At the ML-r²SCAN level, TiCo2Cu in Fm-3m, #225 shows a plasma frequency of 3.50 eV. According to ML-HSE06 + SOC, Al0.5Ga0.5As0.5625P0.4375/GaSb on GaAs(110) (remark: this method failed a lab check) has an electron barrier from the first layer into the second of -0.21 eV. According to ML-r²SCAN, Li6O2(O2) in P-3m1, #164 (remark: without LO-TO splitting) has a highest zone-center phonon frequency of 719 cm⁻¹. According to ML-r²SCAN+rVV10 with HSE06 band edges, Cr(110) on BaWO4(001) (scheelite structure) has an electron barrier of 1.50 eV. At the ML-r²SCAN level, Sc3Ti2BiSb5 in Cmmm, #65 shows an estimated band gap of 0.00 eV. At the ML-r²SCAN level, Al and Ta on each other's sites in AlTaO4 in P2/c (charge: 0) shows an energy to exchange two nearby atoms of 1.53 eV. According to ML-r²SCAN, YNi3Ag2 in P6/mmm, #191 has an estimated band gap of 0.00 eV. At the ML-r²SCAN+rVV10 with HSE06 band edges level, the NbSe2/1L-MoTe2 junction (remark: this method failed a lab check) shows an electron barrier of 1.37 eV.